In place of calculations or measurements, all entries below give a machine-learned model's estimate of what the named method would yield. Some random noise has been added.

For the neutral-pair binding energy for the Cr-on-Ge substitution immediately neighbouring the B interstitial in Ge (Fd-3m), the estimated HSE06 value is about 2.34 eV.
When a monovacancy with two Si and one Sb substituted in its first shell in Ge (remark: all defects neutral) is treated with estimated HSE06, the total cluster binding energy is 2.08 eV.
This section concerns the nearest-neighbour pair of an extra O atom between lattice sites and one Zn atom in place of a host Ge atom in germanium, whose defect-pair binding energy (all species neutral, positive for attraction) in estimated HSE06 is 0.3 eV.
With estimated HSE06, the defect binding energy (pair and separate parts all uncharged, positive means bound) for P occupying one Sn site and an extra Cr atom between lattice sites side by side in rutile SnO2 is 2.8 eV.
Estimated r2SCAN segregation energy (minimum dopant energy over interface sites minus its energy within the semiconductor) for Ca5Ge3 (relaxed from COD 1525750) on Si(110) with the Nb_i defect at the interface (remark: an idealized interface): -0.9 eV.
[estimated HSE06] The pair binding strength (energy by which the neutral pair lies below its separate neutral constituents) for an extra O atom between lattice sites directly beside Ni at a site normally held by Ge in germanium is 0.6 eV.
We report the estimated HSE06 neutral-pair binding energy (positive when the pair is more stable than its separate neutral parts) for the Sc interstitial with a single Se atom replacing S as its nearest neighbour in zinc-blende ZnS as 0.9 eV.
Modelling Re on a host lattice site next to a single Y atom replacing Si in Si (Fd-3m) with estimated HSE06, one finds that the pairing energy (isolated neutral defects minus neutral pair, positive if bound) is 2.5 eV.
With estimated r2SCAN, the relaxed interfacial work of separation for a film of Ni(111) on Ti-ended Ti3AlC2(0001) (312 MAX structure) with F at a coverage of 0.43 ML at the interface (remark: not checked against measurements) is 1.2 J/m².
Within the estimated r2SCAN+rVV10 approximation, the relaxed work of separation for Ru(0001) bonded to rock salt-type MgO(001) with an amount of S equivalent to 3/4 ML in between (remark: this method failed a lab check: a work of adhesion's change between two substrates) takes the value 0.41 J/m2.
Result for Bi on the Si sublattice in the interfacial region of V3Ge (relaxed from COD 1538974)/Si(001) (remark: an idealized interface), estimated r2SCAN level, segregation energy (final minus initial energy as the dopant leaves the semiconductor interior for the best interface site): -1.63 eV.
Result for a single W atom replacing Y next to Li substituting for Y in Y2O3 (Ia-3), estimated HSE06 level, defect-pair binding energy (all species neutral, positive for attraction): 3.09 eV.
Applied to the Hf2Au (relaxed from COD 1510176)/Ge(110) interface with a single Mg atom replacing Ge (remark: an idealized interface), estimated r2SCAN gives the bulk-to-interface segregation energy as -1.7 eV.
